According to ML-DFT (r2SCAN), cubic W$_2$CoPd (space group Fm$\bar{3}$m) has a predicted band gap of 0.00 eV. According to ML-HSE06 + spin-orbit coupling, the junction between InGaAs (In content 50%) and AlAs on AlP(001) (remark: this method failed a lab check) has a hole barrier from the first layer into the second of 0.80 eV. According to ML-r2SCAN+rVV10, rhombohedral K$_3$Pr$_3$Zr$_3$Se$_{12}$S (space group R3) has a hole mass of 1.16 m_e. At the ML-DFT (r2SCAN) level, a neutral Zr vacancy in Zr8C7As2 (space group P-3m1) (Zr-rich) shows a defect formation energy of 6.13 eV. According to ML-r2SCAN with HSE06 band edges, N on O's site in KNb3O8 (space group Cmcm) (remark: further charges may be stable) has a transition level above valence band (0/-1) of 1.50 eV. According to ML-r2SCAN+rVV10, the CuAl$_2$ (211) (I4/mcm)/YPt$_2$ (111) (Fd$\bar{3}$m) interface, lattice match 2 (remark: this method failed a lab check) has a work of separation of 3.55 J/m². According to ML-DFT (r2SCAN), the monoclinic C$_{14}$H$_{15}$BrN$_2$O(0 1 1) surface (space group P2$_1$) has an ionization potential of 5.47 eV. According to ML-hybrid DFT (HSE06), a-Si$_{0.63}$Y$_{0.26}$Al$_{0.11}$O$_{1.507}$N$_{0.205}$ (remark: a learned potential made the glass) has a predicted gap with tail states of 4.97 eV.